Estimated by a model fitted to DFT

W5Si3 (110) [I4/mcm] covered by Ru (10-10) [P63/mmc] by estimated r²SCAN+rVV10 -> work of separation 5.3 J/m²
Co2Si (001) [Pnma] covered by NiB (010) [Cmcm] by estimated r²SCAN+rVV10 -> work of separation 3.4 J/m²
Pd (111) [Fm-3m] covered by Ta2B (101) [I4/mcm] by estimated r²SCAN+rVV10 -> work of separation 5 J/m²
GaP (110) [F-43m] covered by TmMg (100) [Pm-3m] by estimated r²SCAN+rVV10 (remark: this method failed a lab check: work of separation) -> work of separation 2.6 J/m²
Fm-3m Pt(111) on Pnnm CaCl2(100) by estimated r²SCAN+rVV10 (remark: this method failed a lab check: work of separation) -> work of separation 0.7 J/m²
TiGa3 (112) [I4/mmm] covered by YIr2 (100) [Fd-3m] by estimated r²SCAN+rVV10 -> work of separation 3.7 J/m²
RuAl (110) [Pm-3m] covered by NiSi (111) [Pnma] by estimated r²SCAN+rVV10 -> work of separation 4.4 J/m²
BaTiO3 (100) [Amm2] covered by ZrIr3 (100) [Pm-3m] by estimated r²SCAN+rVV10 (remark: this method failed a lab check: work of separation) -> work of separation 3.1 J/m²
Pt (001) coating on molybdenum disilicide-type WSi2 (101) by estimated r²SCAN+rVV10 (remark: this method has passed no lab check, and failed one on pairs that react) -> work of separation 4.8 J/m²
Fm-3m NbC(100) on P-3m1 SrMg2As2(0001) by estimated r²SCAN+rVV10 (remark: this method failed a lab check: work of separation) -> work of separation 0.9 J/m²
Ag2BaGeS4 (100) [I-42m] covered by TiO2 (101) [I41/amd] by estimated r²SCAN+rVV10 -> work of separation 0.3 J/m²
Pm-3m YPt3(110) on Pm-3m Ti3AlC(100) by estimated r²SCAN+rVV10 -> work of separation 5.1 J/m²
TaMoN (001) [P4/nmm] covered by LuPd (110) [Pm-3m] by estimated r²SCAN+rVV10 -> work of separation 1.9 J/m²
Ti2O (01-11) [P-3m1] covered by Ti2AlC (0001) [P63/mmc] by estimated r²SCAN+rVV10 -> work of separation 3.8 J/m²
Cu2ZnSnS4 (001) [I-4] covered by HgF2 (100) [Fm-3m] by estimated r²SCAN+rVV10 -> work of separation 1.2 J/m²
Ca (001) coating on fluorite-type SrF2 (110) by estimated r²SCAN+rVV10 (remark: this method failed a lab check: a work of adhesion's change between two substrates) -> work of separation 0.5 J/m²
Cs2S3 (010) [Cmc21] covered by ZrGe2 (010) [Cmcm] by estimated r²SCAN+rVV10 (remark: this method failed a lab check: work of separation) -> work of separation 0.7 J/m²
Co2B (110) [I4/mcm] covered by V3Sb (100) [Pm-3n] by estimated r²SCAN+rVV10 -> work of separation 4.9 J/m²
Nb (110) [Im-3m] covered by PdAs2 (100) [Pa-3] by estimated r²SCAN+rVV10 -> work of separation 3.5 J/m²
NbAs (103) [I41md] covered by NbB (111) [Cmcm] by estimated r²SCAN+rVV10 -> work of separation 3.1 J/m²
GaS (0001) [P63/mmc] covered by BN (0001) [P63/mmc] by estimated r²SCAN+rVV10 -> work of separation 0.3 J/m²
P4/mmm FePt(001) on Pnma CaTiO3(010) by estimated r²SCAN+rVV10 (remark: this method failed a lab check: work of separation) -> work of separation 2.9 J/m²
Bi (0001) coating on rock salt-type KBr (110) by estimated r²SCAN+rVV10 (remark: this method failed a lab check: a work of adhesion's change between two substrates) -> work of separation 0.2 J/m²
I-4 Zr3Te(100) on I4/mmm VNi3(001) by estimated r²SCAN+rVV10 -> work of separation 3.5 J/m²
TiTc (110) [Pm-3m] covered by NiGe (011) [Pnma] by estimated r²SCAN+rVV10 -> work of separation 3.6 J/m²
Bi4Te3 (10-14) [R-3m] covered by Mg2Si (111) [Fm-3m] by estimated r²SCAN+rVV10 -> work of separation 0.8 J/m²
AlAs (111)B [F-43m] covered by Th3N4 (0001) [R-3m] by estimated r²SCAN+rVV10 -> work of separation 1.5 J/m²
GeO2 (101) [P42/mnm] covered by RuP2 (010) [Pnnm] by estimated r²SCAN+rVV10 -> work of separation 2 J/m²
SrCl2 (111) [Fm-3m] covered by SrAg5 (0001) [P6/mmm] by estimated r²SCAN+rVV10 (remark: this method failed a lab check: work of separation) -> work of separation 0.4 J/m²
Gd2BiO2 (001) [I4/mmm] covered by Ti (10-11) [P63/mmc] by estimated r²SCAN+rVV10 -> work of separation 3.3 J/m²
InP (110) [F-43m] covered by La2O2Te (103) [I4/mmm] by estimated r²SCAN+rVV10 -> work of separation 0.6 J/m²
HfRu (100) [Pm-3m] covered by Zr3Te (100) [I-4] by estimated r²SCAN+rVV10 -> work of separation 4.4 J/m²